Predictions of a model fitted to DFT for materials that may not exist (not simulated directly).

We ran ML-r2SCAN+rVV10 on Sr2Nb2Fe4CoSi2Ir in P-1 and found that its B_0 is 95 GPa.

When As22 Ba13 Si6 Sn8 in I-42m, No. 121 is calculated with ML-r2SCAN+rVV10, the B_0 is 41.3 GPa.